A fitted model's guesses:

Crystal; Symmetry; Functional; Result
YbScO3; R-3, No. 148; ML-DFT (r2SCAN); high-frequency relative permittivity 4.4
GaSnF5; Immm, No. 71; ML-DFT (r2SCAN); ion-clamped dielectric constant (r²SCAN) 2.7
CoGaSe3; Pnma; ML-hybrid DFT (HSE06); high-frequency relative permittivity 9
NaCuAl2Te4; I-4, No. 82; ML-DFT (r2SCAN); ion-clamped dielectric constant (r²SCAN) 6.8
LaGaWO6; P63/m, No. 176; ML-hybrid DFT (HSE06); high-frequency relative permittivity 4.0
Ba3S2O9; P63/mmc; ML-hybrid DFT (HSE06); high-frequency relative permittivity 2.9
PbCd2S3; P-3m1, No. 164; ML-DFT (r2SCAN); ion-clamped dielectric constant (r²SCAN) 10
BiAlTeO6; P312, No. 149; ML-DFT (r2SCAN); ion-clamped dielectric constant (r²SCAN) 4.4
KSn(HPO4)F; Pnma, No. 62; ML-hybrid DFT (HSE06); high-frequency relative permittivity 2.8
Mg7MnN4O2; C2, No. 5; ML-HSE06, on the structure from r2SCAN+rVV10; high-frequency relative permittivity 4.6
ScAgBiH2SeBr3; Cm, No. 8; ML-DFT (r2SCAN); ion-clamped dielectric constant (r²SCAN) 5.9
Li2MgSiO4 (lithium magnesium orthosilicate); Pc, No. 7; ML-DFT (r2SCAN); ion-clamped dielectric constant (r²SCAN) 2.6
CsAg2PSe4; I222, No. 23; ML-DFT (r2SCAN); ion-clamped dielectric constant (r²SCAN) 5.7
K18Pr16Se3S32; P2, No. 3; ML-r2SCAN and r2SCAN+rVV10; high-frequency relative permittivity 4.8
SrY2(SeO3)4; P2/m, No. 10; ML-hybrid DFT (HSE06); high-frequency relative permittivity 3.0
ZnFe5O9; P21/c, No. 14; ML-HSE06, on the structure from r2SCAN+U; high-frequency relative permittivity 6.9
ZnGa2SiAs2P2; P-1, No. 2; ML-r2SCAN and r2SCAN+rVV10; high-frequency relative permittivity 10
Co8Al8AsO8N7; P1, No. 1; ML-DFT (r2SCAN); ion-clamped dielectric constant (r²SCAN) 5.9
La3GdAg4At12Cl4; C2/c, No. 15; ML-hybrid DFT (HSE06); high-frequency relative permittivity 5.0
CsSr3AlAs2Se2; P2/m, No. 10; ML-DFT (r2SCAN); ion-clamped dielectric constant (r²SCAN) 5.6
MgZn2S3; Fdd2; ML-DFT (r2SCAN); ion-clamped dielectric constant (r²SCAN) 4.8
Rb3AmV2O8; P-3m1; ML-DFT (r2SCAN); ion-clamped dielectric constant (r²SCAN) 3.5
V6O5F19; P1; ML-hybrid DFT (HSE06); high-frequency relative permittivity 2.7
Ca2In2O5; Ima2, No. 46; ML-HSE06, on the structure from r2SCAN+rVV10; HSE06 electronic dielectric constant 3.7